Formula  Space group  Case  Functional  Remark  Result
I41/amd HfSiO4(110) on P-3m1 HfS2(0001)  -  -  ML-r2SCAN+rVV10 with HSE06 band edges  -  Ev(HfSiO4) - Ev(HfS2) -2.7 eV
SnSe2O6  P-3  -  ML-r2SCAN  -  low-frequency dielectric constant 8
YLuO3/Ca0.5Pb0.5SnO3 on LSAT(001)  -  -  an ML model of a dielectric-dependent hybrid + SOC  this method failed a lab check  Ec(Ca0.5Pb0.5SnO3) - Ec(YLuO3) -2.7 eV
Pt3Ni21Cu2Zn4V2(010)  Cmm2  -  ML-PBEsol  -  work function 5.0 eV
Pm-3m RuAl (100) contact on P4_2/mmc PtS (110)  -  -  ML-r2SCAN+rVV10 with HSE06 band edges  this method failed a lab check  φBn 0.8 eV
amorphous Zn46W21Sn21Al12 oxide  -  -  ML-r2SCAN+rVV10  a learned potential made the glass  density ρ 6.0 g/cm^3
C8H6EuNO8  P-1  aluminum replacing carbon (Al_C)  ML-r2SCAN with HSE06 band edges  further charges may be stable  charge-state transition level (0/-1) referenced to the VBM 1.9 eV
aluminum silicon oxynitride glass (Si/(Al+Si) = 0.42, N/(N+O) = 0.4)  -  -  an ML model of a learned potential  -  density ρ 2.9 g/cm^3
silicon-carbon-hydrogen glass (38 at.% Si, 42 at.% C and 20 at.% H, 2.353 g/cm3)  -  -  ML-r2SCAN+rVV10  a learned potential made the glass  Young modulus 195 GPa
a-HfO2 with a largely disordered Sc3Nb overlayer, interfacial oxygen 2 nm⁻²  -  -  ML-r2SCAN  a learned potential made the glass  W_sep (unrelaxed) 4.4 J m-2
Se0.58Sb0.21Ga0.15S0.06 glass  -  -  ML-HSE06  a learned potential made the glass  estimated Eg excluding tail states 2.0 eV
Fm-3m Ir (110) contact on F-43m InAs (110)  -  -  ML-r2SCAN+rVV10 with HSE06 band edges  this method failed a lab check  φBn -0.4 eV
Pa-3 SrN2O6 (100) grown on F-43m BeSe (110)  -  -  ML-r2SCAN+rVV10 with HSE06 band edges  -  Ev(SrN2O6) - Ev(BeSe) -4.1 eV
Au2MnV(100)  P4mm  -  ML-r2SCAN  -  work function 4.1 eV
BeSiO3  Cmme  -  ML-r2SCAN  -  high-frequency dielectric constant ε∞ (r2SCAN) 2.5
interface of GaAs0.6875P0.3125 with Al0.9375Ga0.0625As0.0625P0.9375 (substrate: GaAs(001))  -  -  ML-HSE06 + SOC  this method failed a lab check  Ec(Al0.9375Ga0.0625As0.0625P0.9375) - Ec(GaAs0.6875P0.3125) -0.4 eV
Y2In3Si2  P41  -  ML-r2SCAN  -  modulus of elasticity in shear 41 GPa
Ti5Si4  Pnma  -  ML-PBEsol  -  modulus of elasticity in shear 99 GPa
Pn-3m Ag2O (100) deposited on P6/mmm ZrB2 (0001), lattice match 3  -  -  ML-r2SCAN+rVV10  this method failed a lab check  work per unit area to separate the interface into two free surfaces 5.5 J m-2
Ba2N2I  C2/c  (100) surface  ML-r2SCAN+rVV10  -  work function 2.6 eV
ScAgBaSe3  P2_1/m  magnesium replacing scandium (Mg_Sc)  ML-r2SCAN+rVV10 with HSE06 band edges  further charges may be stable  charge-state transition level (0/-1) referenced to the VBM 0.0 eV
CuK2SeO4(100)  I-4  -  ML-r2SCAN  -  surface energy 0.3 J m-2
Co2ScGe2  I4/mmm  -  ML-PBEsol  -  bulk resistivity at room temperature 18 μΩ·cm
Dy2Ca2Se3S2  Pmmn  -  ML-r2SCAN+rVV10  without LO-TO splitting  highest Γ-point phonon frequency 306 cm⁻¹